Wherever a method is named below, the value is a machine-learned estimate of what it would give, not a calculation or measurement. Some random noise has been added.

The neutral binding energy (referenced to the two isolated neutral defects, positive if pairing is favoured) obtained with estimated HSE06 for Y on the Al sublattice and Hf on the Al sublattice on neighbouring sites in Al2O3 (R-3c) is 0.35 eV.
For the pair stabilization energy (energy saved by combining two neutral defects into a neutral complex) of a defect pair in SrTiO3 with Y at a site normally held by Ti next to substitutional Si on the O site, estimated HSE06 yields 0.60 eV.
If estimated HSE06 is used for the first-neighbour pair formed by substitutional As on the O site and Pd at an interstitial site in MgO (Fm-3m), the resulting defect binding energy (pair and separate parts all uncharged, positive means bound) is 4.98 eV.
Question: For the P-on-O substitution next to Co occupying one Zr site in monoclinic ZrO2, what is the pair stabilization energy (energy saved by combining two neutral defects into a neutral complex) in estimated HSE06? Answer: 3.5 eV.
